Machine-learning estimates, not calculations

4H-SiC, complex of Pt incorporated on the Si sublattice and a Be interstitial defect / ML-estimated HSE06 / E_bind for neutral defects (isolated defects minus complex): 3.21 eV
monoclinic HfO2 in P21/c, no. 14, complex of C incorporated on the O sublattice and Ni incorporated on the Hf sublattice / ML-estimated HSE06 (remark: shallow levels aren't counted) / transition level ε(+/2+) measured from the VBM: 3.24 eV
cubic diamond (C), complex of a substitutional Be dopant and a N interstitial defect / ML-estimated HSE06 / E_bind for Be_C[2−] + N_i[0] -> (Be_C-N_i)[2−] (isolated defects minus complex): 0.78 eV
rhombohedral YOF in R-3m, no. 166, Fe hopping between interstitial positions, triply positive / estimated r²SCAN / migration barrier: 2.19 eV
h-BN in P63/mmc, Ba on B's site next to Ge on B's site / ML-HSE06 / E_bind for Ba_B[+] + Ge_B[+] -> (Ba_B-Ge_B)[2+] (isolated defects minus complex): 0.09 eV
tetragonal GeO2, complex of a Ge vacancy defect and a Cu interstitial defect / ML-estimated HSE06 (remark: shallow levels aren't counted) / transition level ε(−/+) measured from the VBM: 0.96 eV
rhombohedral LaAlO3 in R-3c, no. 167, complex of W incorporated on the Al sublattice and Zn incorporated on the La sublattice / estimated HSE06 / E_bind for neutral defects (isolated defects minus complex): 4.45 eV
zircon-type ZrSiO4, complex of N incorporated on the O sublattice and Nb incorporated on the Si sublattice / ML-estimated HSE06 (remark: shallow levels aren't counted) / transition level ε(2−/−) measured from the VBM: 6.15 eV
α-quartz SiO2 in P3221, F on O's site next to Na on Si's site / ML-estimated HSE06 / E_bind for F_O[+] + Na_Si[0] -> (F_O-Na_Si)[+] (isolated defects minus complex): 2.73 eV
GaN, complex of Fe incorporated on the Ga sublattice and a Ga self-interstitial / surrogate HSE06 (remark: shallow levels aren't counted) / transition level ε(0/2+) measured from the VBM: 2.62 eV
corundum (Al2O3), complex of K incorporated on the Al sublattice and Ti incorporated on the Al sublattice / ML-estimated HSE06 (remark: shallow levels aren't counted) / transition level ε(0/+) measured from the VBM: 1.3 eV
β-Ga2O3 in C2/m, no. 12, complex of Se incorporated on the O sublattice and Sn incorporated on the Ga sublattice / surrogate HSE06 / E_bind for Fermi energy at mid-gap (isolated defects minus complex): -0.17 eV
monoclinic ZrO2 in P21/c, no. 14, complex of a Be interstitial defect and an O self-interstitial / ML-predicted HSE06 (remark: shallow levels aren't counted) / transition level ε(2−/0) measured from the VBM: 4.82 eV
zincblende ZnS in F-43m, no. 216, Sr hopping between interstitial positions, doubly positive / ML-estimated r²SCAN / migration barrier: 1.25 eV
zinc-blende GaP in F-43m, Be on Ga's site next to Ta on Ga's site / estimated HSE06 / E_bind for Fermi energy at the valence band edge (isolated defects minus complex): 0.66 eV
zincblende Si0.5Ge0.5, complex of O incorporated on the Ge sublattice and a vanadium interstitial defect, ordered mixed crystal / ML-HSE06 (remark: shallow levels aren't counted) / transition level ε(0/+) measured down from the CBM: 0.66 eV
wurtzite BeO in P63mc, no. 186, complex of F incorporated on the O sublattice and a Ni interstitial defect / ML-predicted HSE06 / E_bind for neutral defects (isolated defects minus complex): 1.71 eV
rutile TiO2 in P42/mnm, Mg on Ti's site next to Si on Ti's site / surrogate HSE06 (remark: shallow levels aren't counted) / transition level ε(2−/0) measured down from the CBM: 2.82 eV
AlN, complex of Ti incorporated on the Al sublattice and a H interstitial defect / ML-HSE06 (remark: shallow levels aren't counted) / transition level ε(2−/−) measured from the VBM: 5.57 eV
ZnTe, complex of Lu incorporated on the Zn sublattice and Mg incorporated on the Zn sublattice / ML-HSE06 (remark: shallow levels aren't counted) / transition level ε(−/+) measured down from the CBM: 0.07 eV
HfZrO4 in Pc, Fe on Zr's site next to N on O's site, an ordered alloy / surrogate HSE06 / E_bind for Fe_Zr[0] + N_O[3+] -> (Fe_Zr-N_O)[3+] (isolated defects minus complex): 1.95 eV
Ge, complex of a substitutional Si dopant and a Co interstitial defect / ML-estimated HSE06 / E_bind for neutral defects (isolated defects minus complex): 0.04 eV
bixbyite In2O3, complex of Ca incorporated on the In sublattice and Sc incorporated on the In sublattice / ML-estimated HSE06 / E_bind for Fermi energy at the conduction band edge (isolated defects minus complex): 0.06 eV
GaSb, complex of Sc incorporated on the Ga sublattice and a Sb vacancy defect / estimated HSE06 (remark: shallow levels aren't counted) / transition level ε(−/+) measured from the VBM: 0.32 eV
2H-WS2 in P63/mmc, C on W's site next to interstitial Cr / ML-HSE06 / E_bind for Fermi energy at the valence band edge (isolated defects minus complex): 1.49 eV
Si, complex of a Co interstitial defect and a Ni interstitial defect / ML-HSE06 / E_bind for neutral defects (isolated defects minus complex): 0.18 eV
rutile SnO2 in P42/mnm, no. 136, complex of N incorporated on the O sublattice and a Fe interstitial defect / surrogate HSE06 (remark: shallow levels aren't counted) / transition level ε(3+/5+) measured from the VBM: 0.02 eV
tetragonal SrTiO3 in I4/mcm, Mn on Sr's site next to Si on Sr's site / ML-HSE06 (remark: shallow levels aren't counted) / transition level ε(4+/5+) measured down from the CBM: 3.11 eV
molybdenite (MoS2) in P63/mmc, no. 194, complex of C incorporated on the Mo sublattice and In incorporated on the Mo sublattice / estimated HSE06 (remark: shallow levels aren't counted) / transition level ε(2−/−) measured from the VBM: 0.53 eV
sinoite (Si2N2O), complex of Li incorporated on the Si sublattice and Mg incorporated on the Si sublattice / estimated HSE06 / E_bind for Li_Si[0] + Mg_Si[0] -> (Li_Si-Mg_Si)[0] (isolated defects minus complex): 2.26 eV
A-type La2O3, complex of Sr incorporated on the La sublattice and a Cl interstitial defect / surrogate HSE06 / E_bind for Sr_La[−] + Cl_i[0] -> (Sr_La-Cl_i)[−] (isolated defects minus complex): 0.29 eV